# Predictions of a model fitted to DFT

We ran ML-r2SCAN meta-GGA on Zr₂Cr₃Hg₃Rh₃ intermetallic in P2/m and found that its formation enthalpy is -0.31 eV per atom.